Estimated by a model fitted to DFT

P63/mmc AuSn(10-10) on P-31c Ti6O(10-10) by ML-predicted r2SCAN+rVV10 -> work of separation 3.25 J/m²
Im-3m Ra(110) on Cmcm TiSi2(001) by ML-predicted r2SCAN+rVV10 -> work of separation 1.28 J/m²
film of tetragonal Ta2Se(001) on hexagonal CuS(0001) by ML-predicted r2SCAN+rVV10 -> work of separation 0.71 J/m²
film of cubic MgAu(110) on cubic ZnSe(110) by ML-predicted r2SCAN+rVV10 (remark: this method failed a lab check: work of separation) -> work of separation 0.83 J/m²
film of trigonal Cs2PtC2(10-10) on SiO2(101) (P41212) by ML-predicted r2SCAN+rVV10 -> work of separation 0.98 J/m²
Pm-3m ScRh3(100) on Fm-3m PbSe(100) by ML-predicted r2SCAN+rVV10 (remark: this method failed a lab check: work of separation) -> work of separation 2.34 J/m²
film of cubic NiAl(110) on cubic Ge(100) by ML-predicted r2SCAN+rVV10 (remark: this method failed a lab check: work of separation) -> work of separation 2.34 J/m²
film of cubic NaCl(100) on monoclinic Bi2In4S9(100) by ML-predicted r2SCAN+rVV10 -> work of separation 0.2 J/m²
film of trigonal Te(10-10) on tetragonal Cu2CdSiTe4(110) by ML-predicted r2SCAN+rVV10 -> work of separation 0.39 J/m²
film of hexagonal Ru7B3(10-10) on rhombohedral GaF3(10-14) by ML-predicted r2SCAN+rVV10 (remark: this method failed a lab check: work of separation) -> work of separation 1.2 J/m²
Pm-3m NbIr3(110) on Fm-3m Ca(111) by ML-predicted r2SCAN+rVV10 -> work of separation 3.38 J/m²
I4/mmm TiH2(112) on Fm-3m ZrB12(100) by ML-predicted r2SCAN+rVV10 -> work of separation 3.11 J/m²
film of hexagonal Ru(10-10) on orthorhombic ScAlN2(010) [wurtzite (10-10)] by ML-predicted r2SCAN+rVV10 (remark: this method failed a lab check: work of separation) -> work of separation 2.75 J/m²
film of CsCl-type TmTl(110) on hexagonal CrSb(0001) by ML-predicted r2SCAN+rVV10 -> work of separation 1.98 J/m²
P63/mcm Sc5Si3(0001) on P63/mmc Nd(0001) by ML-predicted r2SCAN+rVV10 -> work of separation 2.22 J/m²
film of hexagonal PtSb(10-10) on orthorhombic TaNi3(100) by ML-predicted r2SCAN+rVV10 -> work of separation 2.6 J/m²